Surrogate-model predictions

{"formula": "wurtzite GaN", "case": "interstitial silver (Ag_i) diffusion, q = +1", "xc": "ML-predicted r²SCAN", "migration barrier [eV]": 0.78}
{"formula": "Ta", "sg": "Im-3m", "case": "Mg migration by the vacancy mechanism, bcc, on Ta's site, paired with a vacancy of Ta", "xc": "ML-predicted r²SCAN", "migration barrier [eV]": 0.83}
{"formula": "wurtzite ZnO", "case": "V_Zn-mediated P_Zn diffusion, q = +1", "xc": "surrogate HSE06", "migration barrier [eV]": 2.96}
{"formula": "bulk 2H-WSe2", "case": "interstitial boron (B_i) diffusion, q = +1", "xc": "estimated r²SCAN", "migration barrier [eV]": 1.11}
{"formula": "C", "sg": "Fd-3m", "case": "Sc migration by the interstitial mechanism, diamond-cubic, charge +1", "xc": "ML-r²SCAN", "migration barrier [eV]": 2.66}
{"formula": "corundum Al2O3", "case": "interstitial germanium (Ge_i) diffusion, q = +2", "xc": "estimated r²SCAN", "migration barrier [eV]": 2.46}
{"formula": "3C-SiC", "case": "V_C-mediated As_C diffusion, q = -1", "xc": "surrogate r²SCAN", "migration barrier [eV]": 4.37}
{"formula": "AlAs", "sg": "F-43m", "case": "Zr migration by the vacancy mechanism, zinc-blende, on Al's site, paired with a vacancy of Al, charge -2", "xc": "ML-estimated r²SCAN", "migration barrier [eV]": 1.97}
{"formula": "WC-type TaN", "case": "V_N-mediated Co_N diffusion", "xc": "estimated r²SCAN", "migration barrier [eV]": 4.78}
{"formula": "HfSiO4", "sg": "I41/amd", "case": "P migration by the interstitial mechanism, zircon-type, charge +1", "xc": "estimated r²SCAN", "migration barrier [eV]": 1.1}
{"formula": "tetragonal TiSrO3", "case": "V_O-mediated F_O diffusion, q = +3", "xc": "surrogate r²SCAN", "migration barrier [eV]": 0.73}
{"formula": "ZrO2", "sg": "P21/c", "case": "Se migration by the vacancy mechanism, monoclinic, on O's site, paired with a vacancy of O, charge +2", "xc": "ML-HSE06", "migration barrier [eV]": 2.58}
{"formula": "orthorhombic YF3", "case": "interstitial gallium (Ga_i) diffusion, q = -1", "xc": "ML-predicted r²SCAN", "migration barrier [eV]": 0.67}
{"formula": "ZrSiO4", "sg": "I41/amd", "case": "Se migration by the vacancy mechanism, zircon-type, on O's site, paired with a vacancy of O, charge +2", "xc": "ML-predicted HSE06", "migration barrier [eV]": 2.63}
{"formula": "CdTe", "sg": "F-43m", "case": "Ru migration by the interstitial mechanism, zinc-blende, charge +4", "xc": "surrogate HSE06", "migration barrier [eV]": 1.35}
{"formula": "Ge", "sg": "Fd-3m", "case": "Au migration by the vacancy mechanism, diamond-cubic, on Ge's site, paired with a vacancy of Ge, charge +1", "xc": "ML-HSE06", "migration barrier [eV]": 0.95}
{"formula": "LaAlO3", "sg": "R-3c", "case": "Br migration by the interstitial mechanism, rhombohedral, charge +3", "xc": "estimated r²SCAN", "migration barrier [eV]": 2.18}
{"formula": "fluorite-type CoSi2", "case": "V_Si-mediated Cu_Si diffusion", "xc": "estimated r²SCAN", "migration barrier [eV]": 1.83}
{"formula": "GaAs", "sg": "F-43m", "case": "C migration by the interstitial mechanism, zinc-blende, charge -2", "xc": "ML-estimated HSE06", "migration barrier [eV]": 1.09}
{"formula": "rocksalt MgO", "case": "V_Mg-mediated Nb_Mg diffusion, q = +1", "xc": "ML-estimated r²SCAN", "migration barrier [eV]": 3.4}
{"formula": "β-Ga2O3", "case": "interstitial silver (Ag_i) diffusion, q = +2", "xc": "surrogate HSE06", "migration barrier [eV]": 0.36}
{"formula": "W", "sg": "Im-3m", "case": "Li migration by the vacancy mechanism, bcc, on W's site, paired with a vacancy of W", "xc": "ML-estimated r²SCAN", "migration barrier [eV]": 1.72}
{"formula": "rocksalt TaC", "case": "V_C-mediated Lu_C diffusion", "xc": "ML-predicted r²SCAN", "migration barrier [eV]": 5.98}
{"formula": "zincblende ZnTe", "case": "V_Te-mediated As_Te diffusion, q = +3", "xc": "ML-estimated r²SCAN", "migration barrier [eV]": 1.35}
{"formula": "Cu2O", "sg": "Pn-3m", "case": "Nb migration by the interstitial mechanism, cuprite, charge +3", "xc": "surrogate r²SCAN", "migration barrier [eV]": 0.89}
{"formula": "zincblende BAs", "case": "V_B-mediated Li_B diffusion, q = -1", "xc": "estimated r²SCAN", "migration barrier [eV]": 3.34}
{"formula": "zincblende BN", "case": "interstitial strontium (Sr_i) diffusion, q = +2", "xc": "ML-predicted r²SCAN", "migration barrier [eV]": 2.08}
{"formula": "polar orthorhombic HfO2", "case": "V_O-mediated I_O diffusion, q = -1", "xc": "ML-predicted HSE06", "migration barrier [eV]": 3.4}
{"formula": "GeO2", "sg": "P42/mnm", "case": "Sr migration by the vacancy mechanism, rutile, on Ge's site, paired with a vacancy of Ge, charge -6", "xc": "surrogate HSE06", "migration barrier [eV]": 2.7}
{"formula": "zincblende ZnSe", "case": "V_Zn-mediated Ti_Zn diffusion, q = -3", "xc": "estimated r²SCAN", "migration barrier [eV]": 1.63}
{"formula": "α-quartz SiO2", "case": "V_O-mediated P_O diffusion, q = -1", "xc": "surrogate HSE06", "migration barrier [eV]": 4.78}
{"formula": "fluorite-type CaF2", "case": "interstitial molybdenum (Mo_i) diffusion, q = +3", "xc": "estimated r²SCAN", "migration barrier [eV]": 2.58}